formula, symmetry, case, functional, heat capacity at constant volume (Cv) [MJ/(m³ K)]
La4LuSc3Ag8O16, Pmn21, at 300 K, ML-r²SCAN, 2.23
SrCa₇O₈, P3̄m1, at 300 K, ML-r²SCAN, 2.49
AuSSnP₃, Cm, at 300 K, ML-r²SCAN, 1.69
LaCuMo2O8, P-1, at 300 K, ML-r²SCAN, 2.31
Y₂ZrS₅, Pnma, at 300 K, ML-r²SCAN, 1.83
Ac2S3, Ia-3, at 300 K, ML-r²SCAN, 1.18
Cd₈Se₇S, F4̄3m, at 300 K, ML-r²SCAN+rVV10, 1.42
neodymium iron garnet (Nd₃Fe₅O₁₂), -, at 300 K, ML-r²SCAN, 2.58
CaDy₂PdO₅, Cc, at 300 K, ML-r²SCAN, 2.56
CaLaCoNbO6, Pc, at 300 K, ML-r²SCAN+U, 2.69
Ca₈TeS₇, Fm3̄m, at 300 K, ML-r²SCAN+rVV10, 1.59
PdSeS, C2/m, at 300 K, ML-r²SCAN+rVV10, 1.82